ML-r2SCAN+rVV10 gives amorphous P61Sb24Ga15 oxide (remark: a learned potential made the glass) a modulus of elasticity of 58 GPa. ML-r2SCAN with HSE06 band edges predicts that Mg on Cu's site in ErCuS2 (space group Pnma) (in the growth that favours it most) (remark: further charges may be stable) has a formation energy for E_F in the middle of the band gap of 1.13 eV. ML-DFT-r2SCAN gives crystalline TlC on amorphous HfO2 with 4.5 O/nm² between them (remark: a learned potential made the glass; this method failed a lab check) an effective work function of 4.66 eV. ML-DFT-HSE06 predicts that melt-quenched amorphous S35As65 (remark: a learned potential made the glass) has an estimated band gap excluding tail states of 2.14 eV. ML-r2SCAN+rVV10 with HSE06 band edges predicts that antisite sulfur on the silicon sublattice in Cu2BeSiS4 (space group I-4) (remark: further charges may be stable) has a (0/-) charge transition level above the VBM of 1.41 eV. ML-HSE06+SOC predicts that In0.25Al0.125Ga0.625As0.8125P0.1875/In0.1875Al0.0625Ga0.75As on a (001) AlAs0.875P0.125 substrate (remark: this method failed a lab check) has a CBM of In0.1875Al0.0625Ga0.75As relative to In0.25Al0.125Ga0.625As0.8125P0.1875 of -0.13 eV. ML-DFT-r2SCAN predicts that SrF4Cu2Ga (space group Pmm2) has an estimated electronic band gap of 0.00 eV. ML-RPBE gives a (010)-oriented surface of Ti9Hg4Pd3Au6 (space group Amm2) a ΔE_O (RPBE) of -1.09 eV. ML-DFT-r2SCAN gives B2ScMnO (space group P4/mmm) an E_f of -1.29 eV atom⁻¹. ML-r2SCAN, from the Fermi surface predicts that Tm6Nb9RuO3 (space group Pmm2) has a directionally averaged Drude plasma energy of 2.89 eV. ML-r2SCAN+rVV10 with HSE06 band edges gives a B1 KF(100)/cubic AlAs(110) junction a VBM of KF relative to AlAs of -4.02 eV. ML-r2SCAN+rVV10 gives AlI3 (space group P6_3/m) (remark: without LO-TO splitting) a highest-frequency Γ mode without LO–TO splitting of 380 cm-1.